Surrogate-model predictions

polar orthorhombic HfO2 (space group Pca21), nearest-neighbour pair of Na on the Hf sublattice and the Ca-on-Hf substitution / ML-HSE06 (remark: shallow levels aren't counted) / -3/-5 level relative to the VBM 2.17 eV
HfZrO4 (space group Pc), W on Hf's site next to a vacancy of Zr, an ordered alloy / ML-estimated HSE06 / binding energy (positive if they attract) (W_Hf(+1) + v_Zr(-4) → W_Hf–v_Zr(-3)) 1.11 eV
4H-silicon carbide, phosphorus substitutional on carbon adjacent to an interstitial vanadium atom / ML-estimated HSE06 (remark: shallow levels aren't counted) / (1+/0) donor level above the valence band 2.5 eV
rutile TiO2, Mn(i) [+4] / ML-estimated HSE06 / migration barrier 1.24 eV
hafnon, HfSiO4, nearest-neighbour configuration of substitutional In on the Hf site and a single P atom replacing Si / ML-HSE06 (remark: shallow levels aren't counted) / (0/-2) level measured from the valence band maximum 5.96 eV
zinc-blende ZnS, phosphorus at a sulfur site beside silver at a zinc site / ML-predicted HSE06 (remark: shallow levels aren't counted) / distance of the +2/+1 level below the conduction band 3.32 eV
ZrSiO4 (space group I41/amd), complex of Li on the Si site and a V_Zr vacancy / surrogate HSE06 (remark: shallow levels aren't counted) / transition level above valence band (-2/-3) 2.08 eV
2H-MoS2 (space group P63/mmc), interstitial Na next to interstitial vanadium (V, which isn't a vacancy) / ML-HSE06 / pairing energy for E$_F$ at the CBM (> 0 is attractive) 0.27 eV
rhombohedral LiTaO3, As_int with charge -1 / ML-HSE06 / rate-limiting migration barrier 0.74 eV
C (space group Fd-3m), B interstitial with charge +3, diamond-cubic / surrogate r2SCAN / diffusion barrier 1.2 eV
silicon, Sc_Si-N_i complex / ML-HSE06 / binding energy (positive if they attract) (Sc_Si(-1) + N_i(0) → Sc_Si–N_i(-1)) 0.84 eV
tetragonal SrTiO3, single Na atom replacing Sr as a nearest neighbour of Sb substituting for Sr / ML-estimated HSE06 / neutral-state association energy 2.94 eV
monoclinic ZrO2, C_O-Cd_Zr complex / ML-estimated HSE06 (remark: shallow levels aren't counted) / energy of the +2/+1 transition below the conduction band bottom 1.81 eV
zinc-blende GaAs, F-on-As substitution adjacent to Al substituting for Ga / ML-HSE06 / complex binding energy with E_F at mid-gap 0.41 eV
wurtzite GaN, substitutional In on the Ga site and Ni at an interstitial site side by side / ML-estimated HSE06 / equilibrium binding energy at the valence band's top 0.02 eV
corundum (Al2O3), Cl in place of one O atom next to a Be_i interstitial / ML-HSE06 / complex binding energy, Cl_O(-1) + Be_i(0) → Cl_O–Be_i(-1) 0.73 eV